Compound	Functional	Remark	Electron injection barrier [eV]
Fm-3m Al(111) on Pnma LaGaO3(110)	ML-r2SCAN+rVV10 with HSE06 band edges	this method failed a lab check	1.6
P2₁/c MoO₂ (100)/Fm3̄m CaF₂ (111)	ML-r2SCAN+rVV10 with HSE06 band edges	this method failed a lab check	3.3
P-62m TaN(10-11) on Fm-3m Li2S(111)	ML-r2SCAN+rVV10 with HSE06 band edges	this method failed a lab check	1.4
Fm3̄m ThN (100)/P6₃/mmc Sc₂O₂S (0001)	ML-r2SCAN+rVV10 with HSE06 band edges	this method failed a lab check	0.4
Pa3̄ CuS₂ (100)/I4̄2d ZnSnSb₂ (110)	ML-r2SCAN+rVV10 with HSE06 band edges	this method failed a lab check	0.4
Pm3̄m LiTl (110)/I4₁/amd SrCu₂O₂ (100)	ML-r2SCAN+rVV10 with HSE06 band edges	this method failed a lab check	1.3
Fm3̄m Au (100)/R3̄m KPrO₂ (101̄4)	ML-r2SCAN+rVV10 with HSE06 band edges	this method failed a lab check; 4f levels left out	3.0
P6/mmm YGa₂ (0001)/Pnma GeS (100)	ML-r2SCAN+rVV10 with HSE06 band edges	this method failed a lab check	0.4
Fm3̄m Al (100)/I4̄2d AgGaTe₂ (110)	ML-r2SCAN+rVV10 with HSE06 band edges	this method failed a lab check	0.4
Fm-3m LaBi(100) on P63/mmc LiO(10-12)	ML-r2SCAN+rVV10 with HSE06 band edges	this method failed a lab check	1.3
Fd-3m Bi2Ir2O7(100) on F-43m AgI(110)	ML-r2SCAN+rVV10 with HSE06 band edges	this method failed a lab check	1.0
Fd3̄m LaRu₂ (100)/P4mm PbTiO₃ (100)	ML-r2SCAN+rVV10 with HSE06 band edges	this method failed a lab check	0.3
Fm-3m Au(100) on Pnma BaCu2Se2(100)	ML-r2SCAN+rVV10 with HSE06 band edges	this method failed a lab check	1.1
R3̄m MoB₂ (101̄4)/Fm3̄m ZrO₂ (110)	ML-r2SCAN+rVV10 with HSE06 band edges	this method failed a lab check	1.3
P2₁/m HfTe₃ (001)/Fd3̄m ZnAl₂O₄ (100), lattice match 4	ML-r2SCAN+rVV10 with HSE06 band edges	this method failed a lab check	1.7
Pm3̄n Nb₃Te (100)/P2₁/m Zn₃Mo₂O₉ (001)	ML-r2SCAN+rVV10 with HSE06 band edges	this method failed a lab check	1.1
I41md NbAs(001) on I-42m Zr3GeO8(101)	ML-r2SCAN+rVV10 with HSE06 band edges	this method failed a lab check	1.2
P2₁/m ZrTe₃ (001)/F4̄3m InSb (110)	ML-r2SCAN+rVV10 with HSE06 band edges	this method failed a lab check	0.1
Pm-3m HoTl(110) on P-4m2 InGaP2(112) [zincblende (110)]	ML-r2SCAN+rVV10 with HSE06 band edges	this method failed a lab check; 4f levels left out	0.7
Im3̄m W (100)/Immm K₂PtS₂ (001)	ML-r2SCAN+rVV10 with HSE06 band edges	this method failed a lab check	0.8
P4/mmm MnIr (112)/Immm Sr₂PdO₃ (001)	ML-r2SCAN+rVV10 with HSE06 band edges	this method failed a lab check	0.5
Pm3̄m NiAl (110)/P2₁/c As₂Se₃ (010)	ML-r2SCAN+rVV10 with HSE06 band edges	this method failed a lab check	1.1
Fm3̄m Al (100)/P6₃/mmc MgMoN₂ (0001), lattice match 3	ML-r2SCAN+rVV10 with HSE06 band edges	this method failed a lab check	1.4
Fm3̄m Th (111)/Cmcm NaAlF₄ (010)	ML-r2SCAN+rVV10 with HSE06 band edges	this method failed a lab check	1.8